ML-HSE06 with spin-orbit coupling where it matters, averaged at 300 K, over all directions predicts that In7NiCu8Te16 [Immm] has an avg. mh* at the HSE06 level of 0.56 m_e.
ML-DFT (r2SCAN) predicts that Si4Ir5Rh15 [C2/m] has a rigidity modulus of 131 GPa.
ML-DFT (r2SCAN) gives Al3BaSr [I4mm] a rigidity modulus of 22.6 GPa.
ML-r2SCAN+U predicts that Mn2GeO5 [C2/c] (remark: without LO-TO splitting) has a maximum zone-center phonon frequency (no LO-TO splitting) of 815 cm-1.
ML-DFT (r2SCAN) gives S as a dilute alloying solute in palladium a dissolution energy from the elemental solute of 0.29 eV.
ML-r2SCAN+U gives Zn2Mn3TiP6O24 [P1] a K0 of 128 GPa.
ML-DFT (r2SCAN) predicts that a Sr3Au/Al2O3 gate stack, interfacial oxygen 2 nm⁻² (remark: a learned potential made the glass) has an unrelaxed W_sep of 2.33 J m-2.
ML-r2SCAN+rVV10 with HSE06 band edges gives a cubic Ra(100) contact to cubic DyNiSb(110) (remark: this method failed a lab check; 4f levels left out) a Schottky barrier Φn of 0.23 eV.
ML-DFT (r2SCAN) predicts that a neutral missing Sn atom in SnRuZr [F-43m] (in the tin-rich limit) has a defect formation energy of 3.33 eV.
ML-r2SCAN+rVV10 with HSE06 band edges predicts that the trigonal B2O3(01-11)/cubic FeSi(110) heterojunction has a valence band offset ΔEv (positive if lower in FeSi) of -4.14 eV.
ML-r2SCAN+U predicts that CaTi3O(PO4)3 [P21/m] has a hole mass of 15.1 m_e.
ML-DFT (r2SCAN) gives a-SiO2/a-HfO2 (oxide layer: 75% Tb + 25% Sn) (remark: a learned potential made the glass; this method failed a lab check; the HfO2 is largely crystalline) a threshold-voltage change (ΔVTH) of -0.333 V.